# Estimates from a network trained on simulations for possibly hypothetical materials

| Formula | Symmetry | Case | Theory | Remark | Result |
|---|---|---|---|---|---|
| Sr$_{3}$Zn$_{2}$F$_{10}$ | Pnnm | - | ML-r2SCAN | - | Young's modulus 75 GPa |
| Ra$_{2}$FeWO$_{6}$ | I4/mmm | - | ML-r²SCAN+U | - | largest spin moment within a sphere 3.5 μB |
| lutetium calcium oxyborate | Cm | - | ML-r2SCAN | - | cohesive energy 6.6 eV/atom |
| CeTeSe | C2/m | - | ML-r²SCAN+rVV10 | - | states at Fermi level with spin-orbit coupling 0.7 per eV per atom |
| SrYAgTe3 | P-3 | Cr on Sr's site | ML-r²SCAN+rVV10 with HSE06 band edges | further charges may be stable | transition level below conduction band (0/-1) 0.7 eV |
| GaFe$_{8}$Si$_{21}$Ni$_{4}$Bi$_{2}$ | Amm2 | - | ML-r2SCAN | - | permittivity at 633 nm (ε1) 14 |
| Y$_{4}$SbP$_{3}$ | Pmmm | - | ML-r²SCAN+rVV10 | - | interband ε2 (1.5 eV) 10 |
| FrBrCl$_{2}$ | R$\bar{3}$m | - | ML-r²SCAN shifted to the HSE06 gap+SOC | - | refractive index at 589 nm 2.0 |